Surrogate-model predictions

Compound  Symmetry  Case  Method  Remark  Result
SiC  -  diffusing Mo interstitials in the +2 charge state, 4H  ML-r2SCAN  -  rate-limiting migration barrier 3.16 eV
Hf0.5Zr0.5O2 in hafnia's polar orthorhombic form, with Hf and Zr in alternate (001) planes  -  Ti on Zr's site next to interstitial Be  ML-estimated HSE06  shallow levels aren't counted  0/-1 ionization level above the VBM 4.7 eV
monoclinic HfO2  -  interstitial Cu with W at a site normally held by Hf as its nearest neighbour  estimated HSE06  shallow levels aren't counted  location of ε(+4/+3) above the valence band edge 1.73 eV
rutile TiO2  No. 136  complex of a Si atom occupying a Ti lattice site and an interstitial vanadium atom  ML-predicted HSE06  shallow levels aren't counted  E(+1/+2) - E_VBM 2.69 eV
θ-Al2O3  -  Cd_Al substitutional defect immediately neighbouring Sr substituting for Al  estimated HSE06  -  binding energy (positive if they attract) (Cd_Al(-1) + Sr_Al(-1) → Cd_Al–Sr_Al(-2)) -0.44 eV
rutile SnO2  -  complex of the C-on-Sn substitution and B on the Sn sublattice at nearest-neighbour separation  surrogate HSE06  -  binding energy of the +2 complex 1.31 eV
β-Ga2O3  -  nearest-neighbour pair of Ca at a site normally held by Ga and C substituting for Ga  estimated HSE06  shallow levels aren't counted  transition level above valence band (+1/0) 0.97 eV
cubic BAs  F-43m  substitutional tungsten on the boron sublattice beside a silicon atom occupying a boron site  ML-estimated HSE06  -  binding energy when E_F lies at the conduction band's bottom 0.29 eV